Output of a DFT surrogate for real and hypothetical materials:

With ML-DFT-r2SCAN, we obtain for the (101) Y6Co2Mg surface (space group Immm) a work function φ of 3.41 eV.